HgZn3Se8 (R-3), (3-1-21) surface / ML-r²SCAN+rVV10 / surface energy σ 0.5 J/m²
WSb3 (Pnma), (301) surface / ML-r2SCAN meta-GGA / surface energy σ 0.6 J/m²
YScCr2B8 (P2/m), (100) surface / ML-GGA-PBEsol / surface energy σ 3.1 J/m²
Pt4AsSe3 (I4/mmm), (001) surface / ML-r²SCAN+rVV10 / surface energy σ 0.5 J/m²
Sb2N2S3F12 (C2), (100) surface / ML-r²SCAN+rVV10 / surface energy σ 0.2 J/m²
Li3AcMg9P8 (P-1), (10-1) surface / ML-r2SCAN meta-GGA / surface energy σ 0.7 J/m²
Nb5Se6 (Cmmm), (131) surface / ML-r2SCAN meta-GGA / surface energy σ 0.7 J/m²
Lu6Pt16In7 (Fm-3m), (100) surface / ML-r2SCAN meta-GGA / surface energy σ 1.3 J/m²
SrBaTe(PO4)2 (P-1), (-111) surface / ML-r²SCAN+U / surface energy σ 0.4 J/m²
Cs2Ba4CuZn4Ge4Si25 (I-4), (001) surface / ML-r2SCAN meta-GGA / surface energy σ 0.9 J/m²
NaFe2O2 (Pnma), (112) surface / ML-r²SCAN+rVV10 / surface energy σ 1.0 J/m²
Fr2K2Sr2Ti3Ta2O14F2 (Fmm2), (100) surface / ML-r²SCAN+rVV10 / surface energy σ 0.2 J/m²